# Approximate values from a learned model for materials that may not exist

Formula, Space group, Case, Method, Remark, Result
Ca₂Cs₃F₁₄Mg₂Rb₃, Iba2, -, ML-HSE06, -, electronic part of the relative permittivity (ε_el) 2.12
mu-Ni₆Ta₇, -, "Ta_Ni + Ni_Ta antisite pair, charge: 0", ML-r²SCAN, -, formation energy of a close antisite pair 0.78 eV
AuIn₂ on top of ZnTe(001), -, -, ML-r²SCAN, -, γ_int 0.53 J/m²
As₇Ba₄CeLiSr₄, R3m, -, ML-r²SCAN, -, r2SCAN electronic dielectric constant 9.0
amorphous SiSe (atomic ratio Si:Se = 13:87), -, -, ML-HSE06, a learned potential made the glass, estimated band gap E_g excluding band-tail states 2.40 eV
a-AlYO₃ on top of AlGaAs₂, -, -, ML-r2SCAN with hybrid band edges, a learned potential made the glass; this method failed a lab check, conduction band discontinuity ΔE_c (positive if higher in AlYO₃) 1.40 eV
CaIn₂P₂(0001) with a Ta₂C(0001) overlayer, -, -, ML-r2SCAN+rVV10 with HSE06 band edges, this method failed a lab check, electron injection barrier 1.17 eV
Al₂C₃N₆, R3̄c, aluminum-site tin, ML-DD-RSH-CAM, further charges may be stable, acceptor ionization energy (0/-) 3.88 eV